Approximate values from a learned model for materials that may not exist (not calculations).

When orthorhombic TiTa (space group Amm2, no. 38) is calculated with ML-r2SCAN (remark: without LO-TO splitting), the top zone-centre optical mode is 238 cm⁻¹.